Estimates, from a fitted model

# ML-estimated atomic volume [Å^3]; ML-estimated heat of formation [eV atom⁻¹]; ML-estimated Debye temperature [K]
KFeV2O7 is 14.71, -2.25, 380
Ce3NbI3O6 (space group No. 176) is 20.6, -3.03, 240
Pr2SiO5 is 14.37, -3.64, 410
Rb5B3AsBrO10 is 17.15, -2.23, 280
RbVCu1.85Ag0.15S4 is 22.9, -0.87, 240
CoV2 is 12.65, -0.15, 440
La3Fe5O12 is 12.91, -2.56, 460
P0.04H15C4N8.96O12 is 9.09, -0.50, 300
Cd3OSe2 is 23.3, -0.88, 190
Ag3SbTe4 (space group No. 31) is 29.0, -0.09, 140
NaGe2H3O6 is 11.17, -1.66, 390
Sr3Ru2B6O16 (space group No. 2) is 11.40, -2.56, 440
TcC2NF2O3 is 14.70, -1.23, 240
TmHO2 is 10.62, -2.92, 390
Sr2In5As5 is 27.3, -0.65, 240
MnH6PbN3O4 is 10.25, -0.69, 270